Sr2CuIn (Amm2, orthorhombic) | ML-r2SCAN | phonon cut-off frequency ν_max 169 cm⁻¹
tin(IV) fluoride (Cmce, orthorhombic) | ML-r²SCAN+rVV10 | electron effective mass along [001] 0.50 m0
Cu2Sn (Cmcm, orthorhombic) | ML-r2SCAN | interband part of Im ε(ω) at a photon energy of 0.5 eV 85
Rb3BiCl6 (P4_2/m, tetragonal) | ML-r²SCAN+rVV10 | hole DOS mass m_dh 7.6 m0
Mg3Ga7 (C2/m, monoclinic) | ML-r2SCAN | interband part of Im ε(ω) at a photon energy of 0.5 eV 201
cubic LiCl(100) grown on cubic CaTe(100) | ML-r²SCAN+rVV10 | minimum interfacial distance 2.86 Å
Y2ZnPtO6 (P2_1/c, monoclinic) | ML-r2SCAN | ionic dielectric constant 11.6
RbV2MoO8 (P-1, triclinic) | ML-r²SCAN and HSE06 | frequency of the strongest IR mode 673 cm⁻¹
Zr3Sn (I-4, tetragonal) | ML-r2SCAN | Young's modulus 114 GPa
MnNiTe2I4Cl4 (P-3m1, trigonal) | ML-r²SCAN with spin–orbit coupling | r2SCAN+SOC band gap 0.87 eV
TaCoIr2 (I-4m2, tetragonal) | ML-r2SCAN | visible transmittance T_vis at a film thickness of 10 nm 15.9 %
Ti3PdIr2 (Cmmm, orthorhombic) | ML-r2SCAN | root mean square (RMS) electron velocity on the Fermi surface 3.55 ×10⁵ m/s
GePd2Se4 (Fd-3m, cubic) | ML-r2SCAN | interband part of Im ε(ω) at a photon energy of 1.25 eV 15.8
Lu2Be2GeO7 (P-42_1m, tetragonal) | ML-r2SCAN | Debye velocity 3.94 km/s
Rb(NH3)2I (C2/c, monoclinic) | ML-r²SCAN with spin–orbit coupling | CB spin splitting 0.0 meV
Ga4Ru2PtZn (R-3m) | ML-r2SCAN | reflectivity (633 nm) 53.9 %